formula, symmetry, functional, shear modulus [GPa]
Ba2AlSnS5, Cmc21, ML-r2SCAN+rVV10, 20.5
Ti3Pd, P42/n, ML-r2SCAN, 39.2
ZnGa2, Cmcm, ML-r2SCAN, 19.2
HfTaNb2Zn, P-3m1, ML-r2SCAN, 44.4